Sr2Ca4Bi3O2 (I4/mmm, #139) by ML-r2SCAN+rVV10 => plasma energy 2.07 eV
BaGaSn (P6_3/mmc, #194) by ML-DFT (r2SCAN) => plasma energy 2.23 eV
La2HgPtAu (P21/m) by ML-DFT (r2SCAN) => plasma energy 2.95 eV
Y2Be2InSnRu6 (Amm2, #38) by ML-DFT (r2SCAN) => plasma energy 3.44 eV
Mg3ZrNi4 (P4/mmm, #123) by ML-DFT (r2SCAN) => plasma energy 4.42 eV
La9Ce3Co2PdPt3Rh6 (P2_1/m, #11) by ML-DFT (r2SCAN) => plasma energy 1.87 eV
La2Rh3In (P-3m1) by ML-r2SCAN, from the Fermi surface => average unscreened plasma frequency 2.73 eV
TiZr5 (C2, #5) by ML-DFT (r2SCAN) => plasma energy 3.09 eV
Cu2Ca (I4/mmm, #139) by ML-DFT (r2SCAN) => plasma energy 6.02 eV
UAl2Sb2 (P-3m1, #164) by ML-DFT (r2SCAN) => plasma energy 2.19 eV
Mg2Cu3Al2 (R-3m) by ML-DFT (r2SCAN) => plasma energy 6.59 eV
Y2Rh5InGe2 (P4/mbm, #127) by ML-DFT (r2SCAN) => plasma energy 3.44 eV
CaAl3Si (I4mm, #107) by ML-DFT (r2SCAN) => plasma energy 5.46 eV
Ba5Lu3Tl5In9 (Cmcm, #63) by ML-DFT (r2SCAN) => plasma energy 2.09 eV
Ba2CuNi4Bi3 (R3m, #160) by ML-r2SCAN+rVV10 => plasma energy 3.21 eV
LaInRh2Ge4 (Immm, #71) by ML-DFT (r2SCAN) => plasma energy 3.06 eV
Ni8Nb7O24 (C2/m) by ML-r2SCAN, from the Fermi surface => average unscreened plasma frequency 0.69 eV
Nb36AlCu2Sb9 (C2, #5) by ML-DFT (r2SCAN) => plasma energy 1.93 eV
Zr10Nb5Al4Cr2 (Pm-3m, #221) by ML-DFT (r2SCAN) => plasma energy 2.95 eV
Rh2CuZn (P4/mmm) by ML-DFT (r2SCAN) => plasma energy 6.07 eV
Hf6Ti9Sn4PdC10 (P4/mmm) by ML-DFT (r2SCAN) => plasma energy 2.95 eV
Sc2Sn (P-62m, #189) by ML-DFT (r2SCAN) => plasma energy 2.00 eV
Sc4Ni3Pt (R-3m, #166) by ML-DFT (r2SCAN) => plasma energy 5.61 eV
Y2Al3N2 (Cmmm) by ML-DFT (r2SCAN) => plasma energy 4.09 eV